Estimates for ideal, clean interfaces

surrogate r2SCAN+rVV10 predicts that Re(0001) (P6_3/mmc) on a CuAl(001) (C2/m) substrate has a work of separation of 3.55 J/m².
surrogate r2SCAN+rVV10 predicts that Nb3Sn(111) (Pm-3n) on an Er2O2Se(0001) (P-3m1) substrate (remark: this method failed a lab check: work of separation) has a work of separation of 2.02 J/m².
surrogate r2SCAN+rVV10 gives Nb(110) (Im-3m) on a Pd4Se(100) (P-42_1c) substrate a work of separation of 4.71 J/m².
surrogate r2SCAN+rVV10 predicts that CaMg2As2(10-11) (P-3m1) on a LaOBr(001) (P4/nmm) substrate has a work of separation of 0.36 J/m².
surrogate r2SCAN+rVV10 predicts that IrO2(110) (P4_2/mnm) on a FeAl3Si2(100) (Pbcn) substrate has a work of separation of 3.31 J/m².
surrogate r2SCAN+rVV10 predicts that ScPt(110) (Pm-3m) on a SmSI(0001) (R-3m) substrate (remark: this method failed a lab check: work of separation) has a work of separation of 0.62 J/m².
surrogate r2SCAN+rVV10 predicts that I4/mmm Gd2BiO2(101) on Pm-3m TmMg(100) has a work of separation of 2.42 J/m².
surrogate r2SCAN+rVV10 predicts that Co2B(110) (I4/mcm) on a TiB(001) (Pnma) substrate has a work of separation of 4.5 J/m².
surrogate r2SCAN+rVV10 gives TaN(10-10) (P-6m2) on a Zn2SiO4(21-31) (R-3) substrate (remark: this method failed a lab check: work of separation) a work of separation of 1.03 J/m².
surrogate r2SCAN+rVV10 gives CuAl2(110) (I4/mcm) on a PdTe(0001) (P6_3/mmc) substrate a work of separation of 2.87 J/m².
surrogate r2SCAN+rVV10 predicts that Sb2Te(0001) (P-3m1) on a NbSb2(20-1) (C2/m) substrate has a work of separation of 0.54 J/m².
surrogate r2SCAN+rVV10 gives Mo2N(101) (I4_1/amd) on a Ti(0001) (P6_3/mmc) substrate a work of separation of 5.06 J/m².
surrogate r2SCAN+rVV10 gives CoAl(110) bonded to SnO2-terminated cubic perovskite-type BaSnO3(001) (remark: this method failed a lab check: a work of adhesion's change between two substrates) a work of separation of 2.1 J/m².
surrogate r2SCAN+rVV10 predicts that Au(110) (Fm-3m) on a GaGeTe(0001) (R-3m) substrate (remark: this method failed a lab check: work of separation) has a work of separation of 0.73 J/m².
surrogate r2SCAN+rVV10 gives TbHg(110) (Pm-3m) on a ScSe(100) (Fm-3m) substrate a work of separation of 1.27 J/m².
surrogate r2SCAN+rVV10 gives NiMnSb(100) (F-43m) on a TiC(100) (Fm-3m) substrate a work of separation of 2.96 J/m².
surrogate r2SCAN+rVV10 predicts that Cu(100) (Fm-3m) on a Cs(100) (Im-3m) substrate has a work of separation of 0.78 J/m².
surrogate r2SCAN+rVV10 gives Au(111) (Fm-3m) on a Co(10-10) (P6_3/mmc) substrate a work of separation of 3.08 J/m².
surrogate r2SCAN+rVV10 predicts that NbSb2(001) (C2/m) on a Hf2Si(211) (I4/mcm) substrate has a work of separation of 3.17 J/m².
surrogate r2SCAN+rVV10 predicts that TaRu(111) (P4/mmm) on a RbTbSe2(11-20) (R-3m) substrate (remark: this method failed a lab check: work of separation) has a work of separation of 1.76 J/m².
surrogate r2SCAN+rVV10 gives I4/m Zr5Te4(100) on Pnma Ru2Si(001) a work of separation of 2.89 J/m².
surrogate r2SCAN+rVV10 predicts that P-31c Ti6O(0001) on Fm-3m Au(111) has a work of separation of 4.63 J/m².
surrogate r2SCAN+rVV10 gives I41/amd Mo2N(001) on P4132 Mo3Al2C(100) a work of separation of 4.44 J/m².
surrogate r2SCAN+rVV10 gives Y(0001) bonded to CrB-type NbB(010) (remark: this method has passed no lab check, and failed one on pairs that react) a work of separation of 3.35 J/m².
surrogate r2SCAN+rVV10 gives Pnma ThSe2(100) on P4/nmm NaMgAs(001) a work of separation of 0.35 J/m².
surrogate r2SCAN+rVV10 gives NbB2(11-20) (P6/mmm) on a KAgO(110) (I4/mmm) substrate (remark: this method failed a lab check: work of separation) a work of separation of 1.81 J/m².
surrogate r2SCAN+rVV10 predicts that Ba2Nb5O9(001) (P4/mmm) on an As2Se3(010) (P2_1/c) substrate (remark: this method failed a lab check: work of separation) has a work of separation of 0.9 J/m².
surrogate r2SCAN+rVV10 predicts that Cu(100) (Fm-3m) on a Ti5Se4(110) (I4/m) substrate has a work of separation of 1.54 J/m².
surrogate r2SCAN+rVV10 gives I-42d AgAlSe2(110) on P21/c La2Si2O7(001) a work of separation of 0.95 J/m².
surrogate r2SCAN+rVV10 predicts that Cr3C(010) (Pnma) on a Ti3O(0001) (P-31c) substrate has a work of separation of 5.8 J/m².
surrogate r2SCAN+rVV10 gives TaN(11-20) (P-6m2) on an InGaAs2(112) (P-4m2) [zincblende (110)] substrate (remark: this method failed a lab check: work of separation) a work of separation of 1.86 J/m².
surrogate r2SCAN+rVV10 gives Al(001) on ScN(001) (rock salt structure) (remark: this method failed its lab check) a work of separation of 1.1 J/m².